Machine-learning estimates for materials that may not exist (not calculations):

We ran ML-r2SCAN on a ScRhAgAu(01-15) slab (space group R-3m) and found that its work function Φ is 4.22 eV.
When a V4MoSc(110) slab (space group P4/mmm) is calculated with ML-r2SCAN, the work function Φ is 4.32 eV.